* Sn15H15FP2O3 (P-1): ML-HSE06 predicted band gap E$_{g}$ 1.56 eV